entry: Cd2SiH2S5 | ML-estimated longitudinal sound velocity | 4500 m/s

entry: Ca₄Zn₅Sb₂As₄ | ML-estimated longitudinal sound velocity | 4200 m/s

entry: InCu₀.₆₅Ag₀.₃₅Te₂ | ML-estimated longitudinal sound velocity | 3400 m/s

entry: CuSbTe₂ | ML-estimated longitudinal sound velocity | 3100 m/s